# Output of a DFT surrogate (not calculations)

Calculations on N2Ra2Sn(010) [No. 64] with ML-r2SCAN+rVV10 yield a surface energy of 0.49 J/m2. Calculations on a Sn atom occupying an In lattice site (SnIn) in Ag2AlInSe4 [No. 82] with ML-HSE06 (remark: further charges may be stable) yield a transition level above valence band (+1/0) of 1.40 eV. With ML-r2SCAN+rVV10, we obtain for Li4O6OsRh(010) [No. 5] (from the bulk band edges) an ionization energy of 4.68 eV. With ML-r2SCAN+U+rVV10, we obtain for Mn3Tl2Br4Cl4 [Amm2] (remark: without LO-TO splitting) a highest zone-center phonon frequency of 256 cm-1. Calculations on amorphous Ge–Si–Sb–S (14 at.% Ge, 22 at.% Si, 9 at.% Sb and 55 at.% S) with ML-r2SCAN+D3 (remark: a learned potential made the glass) yield a formation energy of -0.41 eV/atom. With ML-r2SCAN+rVV10, we obtain for Ag48HgS23 [Amm2] a shear modulus of 10.8 GPa. With ML-r2SCAN, we obtain for the AlP(001)–Mo2B interface an interface energy of 1.60 J/m². With ML-HSE06, we obtain for a Cu interstitial defect (Cu(i)) in N2SrZr [No. 129] (remark: further charges may be stable) a transition level above valence band (+1/0) of 2.19 eV. With ML-r2SCAN with HSE06 band edges, we obtain for the SiGe(100)–Nb3Ga interface (remark: this method failed a lab check) an electron barrier of 0.51 eV. With ML-r2SCAN with HSE06's shift, we obtain for amorphous Ge–Sb–Se–S (14 at.% Ge, 61 at.% Sb, 19 at.% Se and 6 at.% S) (remark: a learned potential made the glass; this method failed a lab check) a predicted Tauc gap of 0.28 eV. Calculations on AsO6SrV [No. 163] with ML-r2SCAN yield a bulk modulus of 118 GPa. With ML-r2SCAN, we obtain for As3Cr3Li8Na4O18 [No. 2] a mean linear thermal expansion at 300 K of 16.0 ppm/K.